Estimates, from a fitted model

Columns: ML-estimated lattice constant c [Å]; ML-estimated volume per atom [Å³]
NiAl4 (I4_1/acd) 11.56, 15.27
Os0.96Sn0.04I3 (P6_3/mcm) 9.71, 34.4
Rb3KBe2F8 (P-3m1) 9.36, 16.46
Gd6Ta4Al42.98Cr0.02 (P6_3/mcm) 8.22, 18.01
PtTlGd (P-62m) 4.006, 22.1
Mn3SbAs (P4/mmm) 6.70, 17.45
Ga5Yb (P6/mmm) 6.69, 19.62
Ni6Ga6Sc (P6/mmm) 6.14, 13.36
K3B5H2O10 (P4_12_12) 8.71, 11.63
NiAg0.59P0.41Sb2 (P4/nmm) 9.65, 19.86
CoEuSi (P4/nmm) 7.55, 19.54
Ta2Zr3Si3 (P6_3/mcm) 5.48, 17.54
CsYS2 (R-3m) 23.47, 28.7
Ca4.85Mg0.15Nb3S12 (P-62m) 10.16, 22.3
CaH10N4 (I4_1md) 7.95, 9.01
LiBr0.1I0.9 (P6_3mc) 8.22, 30.0
Ba1.78Sr0.22SnO4 (I4/mmm) 15.16, 16.10
GdH2Au2 (I4/mmm) 6.79, 14.24
RhH5C6Se (P42/n) 5.68, 11.76
DySiHg (P63mc) 6.67, 21.3
Fe4Al3YbO12 (R32) 10.81, 9.87
Ba2CoClO3 (P4/nmm) 16.99, 18.08
Lu6O (R-3m) 11.19, 24.6
strontium nickel niobate (P-3m1) 6.52, 12.65